At the ML-r2SCAN+rVV10 with HSE06 band edges level, MgF2 (110) on ZnSe (111)B, lattice match 2 shows a CBO (film − the substrate) of 1.59 eV.
At the ML-r2SCAN+rVV10 with HSE06 band edges level, Cs2S (001) on InP (110) shows a CBO (film − the substrate) of 1.56 eV.
According to ML-r2SCAN+rVV10 with HSE06 band edges, CdTe (110) on LaNbO4 (110), lattice match 2 has a CBO (film − the substrate) of -2.39 eV.
According to ML-r2SCAN+rVV10 with HSE06 band edges, SnF4 (001) on Ba3P2O8 (0001) has a CBO (film − the substrate) of -5.44 eV.
According to ML-r2SCAN+rVV10 with HSE06 band edges, MgBe2N2 (10-11) on C3N4 (10-10) [P31c] has a CBO (film − the substrate) of 1.66 eV.
At the ML-r2SCAN+rVV10 with HSE06 band edges level, cubic C (111) on hexagonal MoTe2 (0001) shows a CBO (film − the substrate) of 3.05 eV.
According to ML-r2SCAN+rVV10 with HSE06 band edges, R-3 BaSnF6(10-10) on P4mm BaTiO3(100) has a CBO (film − the substrate) of 0.86 eV.
According to ML-r2SCAN+rVV10 with HSE06 band edges, Ag2BaGeS4 (001) on ZnGa2O4 (100) has a CBO (film − the substrate) of 0.37 eV.
According to ML-r2SCAN+rVV10 with HSE06 band edges, P-3m1 MgI2(0001) on Fm-3m LiI(100) has a CBO (film − the substrate) of -1.32 eV.
At the ML-r2SCAN+rVV10 with HSE06 band edges level, Cu2WS4 (001) on t-HfO2 (001) shows a CBO (film − the substrate) of -1.85 eV.
At the ML-r2SCAN+rVV10 with HSE06 band edges level, PrAlO3 (11-20) on Th3N4 (0001) (remark: 4f levels left out) shows a CBO (film − the substrate) of 0.50 eV.
According to ML-r2SCAN+rVV10 with HSE06 band edges, LiI (100) on Ge (110), lattice match 2 has a CBO (film − the substrate) of 2.12 eV.